triclinic C₁₀H₁₇AuCuN₆O in P1̄ | ML-r2SCAN | CBM effective mass 27.4 mₑ
rhombohedral Cs₆PbI₈ in R3̄ | ML-r²SCAN+rVV10 | CBM effective mass 2.15 mₑ
tetragonal ZnGa₂SnN₄ in I4̄2m | ML-r2SCAN | CBM effective mass 0.127 mₑ
triclinic Ag₁₄H₉Cl₂N₃O₃S in P1̄ | ML-r²SCAN+rVV10 | CBM effective mass 0.47 mₑ
orthorhombic K₂CuNbS₄ in Fddd | ML-r²SCAN+rVV10 | CBM effective mass 2.38 mₑ
orthorhombic La₄ThMn₈O₂₄ in Pmma | ML-r²SCAN+U | CBM effective mass 1.10 mₑ
trigonal Fr₃AmAs₂O₆ in P3̄m1 | ML-r2SCAN | CBM effective mass 5.6 mₑ
triclinic FrRbRh₂F₁₂ in P1 | ML-r2SCAN | CBM effective mass 42 mₑ
monoclinic Fr₉Cs₁₄AgAs₈ in C2 | ML-r²SCAN+rVV10 | CBM effective mass 0.29 mₑ
monoclinic Ag₂BiScTe₄ in P2/m | ML-r2SCAN | CBM effective mass 0.34 mₑ
Na4TlRh3O8 in R-3m | ML-r2SCAN | CBM effective mass 0.87 mₑ
Zr2MnAs2O10 in C2/m | ML-r2SCAN | CBM effective mass 1.19 mₑ
triclinic C₁₂H₁₂BrIO₂ in P1̄ | ML-r²SCAN+rVV10 | CBM effective mass 5.9 mₑ
monoclinic CsRb₃Cd₂Pb₂ in Pm | ML-r2SCAN | CBM effective mass 0.59 mₑ
triclinic Mn₃FeSn₂(MoO₄)₆ in P1 | ML-r²SCAN+U | CBM effective mass 9.1 mₑ
Ca4BiB3Te5O5 in Cm | ML-HSE06 with spin-orbit coupling where it matters, over all directions | CBM effective mass 0.46 mₑ